ML-r2SCAN gives tetragonal Nb₄CoMn (space group P4/mcc) a LSPR quality factor −ε′/ε″ (λ = 633 nm) of 0.11.
ML-r2SCAN+rVV10 predicts that trigonal AuY₄Te₇ (space group P-3m1) has a LSPR quality factor −ε′/ε″ (λ = 633 nm) of 0.00.
ML-r2SCAN predicts that tetragonal Rh₁₂IrPd₃ (space group P4/mmm) has a LSPR quality factor −ε′/ε″ (λ = 633 nm) of 1.21.
ML-r2SCAN predicts that Ba3Er3Ti2Ni2 (space group P1) has a LSPR quality factor −ε′/ε″ (λ = 633 nm) of 0.12.
ML-r2SCAN gives tetragonal Sn₅RhCr₄ (space group P4/mmm) a LSPR quality factor −ε′/ε″ (λ = 633 nm) of 0.11.
ML-r2SCAN predicts that monoclinic Ba₂Al₆GaBi (space group C2/m) has a LSPR quality factor −ε′/ε″ (λ = 633 nm) of 0.12.
ML-r2SCAN gives tetragonal Ni₅Ir₄Ga₄ (space group I4/m) a LSPR quality factor −ε′/ε″ (λ = 633 nm) of 0.23.
ML-r2SCAN predicts that Sc3Co2Bi4 (space group P-3m1) has a LSPR quality factor −ε′/ε″ (λ = 633 nm) of 0.00.
ML-r2SCAN predicts that monoclinic Sr₁₂IrPd₃ (space group Cm) has a LSPR quality factor −ε′/ε″ (λ = 633 nm) of 0.70.
ML-r2SCAN predicts that tetragonal Sr₂Zn (space group I4/mmm) has a LSPR quality factor −ε′/ε″ (λ = 633 nm) of 1.32.
ML-r2SCAN predicts that orthorhombic Y₃RhTa (space group Fmmm) has a LSPR quality factor −ε′/ε″ (λ = 633 nm) of 0.10.
ML-r2SCAN predicts that orthorhombic Sc₉Mn₆Al₂Ru₈Pt₁₀ (space group Pmmm) has a LSPR quality factor −ε′/ε″ (λ = 633 nm) of 0.02.
ML-r2SCAN predicts that tetragonal Zr₄Si₅PCN₇ (space group P4mm) has a LSPR quality factor −ε′/ε″ (λ = 633 nm) of 0.02.
ML-r2SCAN gives Mg2Sc3Ga13CoRu12 (space group P-62m) a LSPR quality factor −ε′/ε″ (λ = 633 nm) of 0.06.
ML-r2SCAN+rVV10 predicts that rhombohedral Zr₇In₈Bi₇Sb (space group R3) has a LSPR quality factor −ε′/ε″ (λ = 633 nm) of 0.03.
ML-r2SCAN+rVV10 gives tetragonal Ca₂MgAs (space group P4/mmm) a LSPR quality factor −ε′/ε″ (λ = 633 nm) of 0.01.
ML-r2SCAN predicts that NbCuGe (space group Pnma) has a LSPR quality factor −ε′/ε″ (λ = 633 nm) of 0.00.
ML-r2SCAN gives tetragonal Ba₄AlIn₃ (space group P4/mmm) a LSPR quality factor −ε′/ε″ (λ = 633 nm) of 0.50.
ML-r2SCAN predicts that orthorhombic V₃C (space group Pmmn) has a LSPR quality factor −ε′/ε″ (λ = 633 nm) of 0.00.
ML-r2SCAN gives rhombohedral V₃Mo₄ (space group R-3) a LSPR quality factor −ε′/ε″ (λ = 633 nm) of 0.05.
ML-r2SCAN gives orthorhombic LaMgPdGa₂ (space group Imm2) a LSPR quality factor −ε′/ε″ (λ = 633 nm) of 0.21.
ML-r2SCAN gives tetragonal Zr₂Ag (space group I4/mcm) a LSPR quality factor −ε′/ε″ (λ = 633 nm) of 0.40.
ML-r2SCAN predicts that hexagonal ScHf₂Zn₆ (space group P6/mmm) has a LSPR quality factor −ε′/ε″ (λ = 633 nm) of 0.18.
ML-r2SCAN predicts that trigonal Mg₇MnPd₂ (space group P3m1) has a LSPR quality factor −ε′/ε″ (λ = 633 nm) of 0.92.
ML-r2SCAN gives Hf5Ga6Ru5Rh5 (space group P1) a LSPR quality factor −ε′/ε″ (λ = 633 nm) of 0.00.
ML-r2SCAN+rVV10 gives SrCuAlP (space group P4/nmm) a LSPR quality factor −ε′/ε″ (λ = 633 nm) of 0.03.
ML-r2SCAN predicts that Co2MnSb (space group Fm-3m) has a LSPR quality factor −ε′/ε″ (λ = 633 nm) of 0.00.
ML-r2SCAN predicts that tetragonal Sc₁₂ZnAl₃ (space group P4/mmm) has a LSPR quality factor −ε′/ε″ (λ = 633 nm) of 0.40.
ML-r2SCAN gives cubic Cr₃Ni₂N (space group P4₁32) a LSPR quality factor −ε′/ε″ (λ = 633 nm) of 0.03.
ML-r2SCAN predicts that orthorhombic InWB₃ (space group Cmcm) has a LSPR quality factor −ε′/ε″ (λ = 633 nm) of 0.05.
ML-r2SCAN gives tetragonal Sr₆YTm₂Ni₆ (space group P4/mbm) a LSPR quality factor −ε′/ε″ (λ = 633 nm) of 0.20.
ML-r2SCAN gives rhombohedral Sr₂CaPdIr₆B₂ (space group R-3m) a LSPR quality factor −ε′/ε″ (λ = 633 nm) of 0.39.